- HfSi3/HfO2 interface, interfacial oxygen 2 nm⁻²: ML-r²SCAN (remark: a learned potential made the glass) unrelaxed work of separation 2.77 J/m²
- Ba2La2Mn3SnSi4B12 [No. 5]: ML-r²SCAN energy of formation -0.44 eV per atom
- Sr2HfGeO6 [No. 87], O-site vacancy: ML-HSE (remark: further charges may be stable) transition level above valence band (+1/0) 3.26 eV
- Si0.7P0.3S2.15/1L-MoS2 interface: ML-r2SCAN with hybrid band edges (remark: a learned potential made the glass; this method failed a lab check) electron barrier 1.92 eV
- Co9Mg3C2 [P-3m1]: ML-r²SCAN energy of formation 0.07 eV per atom
- CaPoO3 [No. 148], (10-14)-oriented surface: ML-r²SCAN ionization potential 5.06 eV
- Ta2Si on top of InAlAs2(001): ML-r²SCAN interface energy 1.25 J/m²
- silicon zirconium oxynitride glass (Si0.76Zr0.24O1.479N0.347): ML-r2SCAN+rVV10 (remark: a learned potential made the glass) Young's modulus 96 GPa
- platinum calcium antimonide (Pt2Ca3Sb) [No. 4], (100)-oriented surface: ML-r²SCAN adsorption energy of H2O by r2SCAN -0.91 eV
- NbFe2Cu2O4F5 [No. 65], at 300 K: ML-r²SCAN isotopically pure lattice thermal conductivity 3.4 W/(m K)
- La4IrCu2Si3HBr [No. 160], (0001)-oriented surface: ML-r²SCAN work function 3.60 eV
- Dy-In-Ga-Co compound Dy2InGaCo4 [No. 107]: ML-r²SCAN energy of formation -0.22 eV per atom
- Ag2SiO3 [No. 19]: ML-r²SCAN static permittivity 8.8
- Ta3AsSn6 [No. 182]: ML-HSE estimated band gap 0.00 eV
- zirconium vanadium lead nitride (Zr7V2PbN5) [No. 60]: ML-r²SCAN shear modulus 105 GPa
- Y-Sc compound Y4Sc3 [No. 85]: ML-r²SCAN energy of formation 0.08 eV per atom